Estimates, from a fitted model

# ML-estimated static dielectric constant; ML-estimated total thermal conductivity [W/(cm K)]; ML-estimated band gap [electronvolts]; ML-estimated melting temperature [kelvins]; ML-estimated enthalpy of formation ΔH_f [eV/at.]
Cu3In2Eu6I6O30 13 0.0166 2.52 1254 -1.8
La2Si0.96Ge0.04O4CN2 13 0.0277 5.08 1663 -2.6
Sr3YTa3O12 29 0.0129 4.53 1968 -3.4
LiCaVO4 9 0.0392 3.58 1541 -2.8
PTaTeSe2 18 0.0147 0.64 1177 -0.53
Sr4GdLa3O10 24 0.0114 5.13 2192 -3.4
NbLaSr2O6 33 0.0170 3.99 2433 -3.3
Ba5As2Ta2O15 16 0.0159 4.28 1891 -2.9
InYbO3 14 0.087 3.62 2345 -2.9
Ba6P4S11O5 10 0.0127 3.76 1356 -2.0
ZnBa2S2Cl2 11 0.0090 3.72 1251 -2.2
CaCo0.828Cu0.092Al0.16Si1.92O6 8 0.0371 3.63 1646 -2.9
Sr4Sb2O9 14 0.0211 4.13 2217 -2.7
LaFe3O6 20 0.0429 2.06 1773 -2.3
FeTa2Ba3O9 29 0.0212 2.17 2079 -3.1
ClMn 8 0.0265 3.01 928 -1.0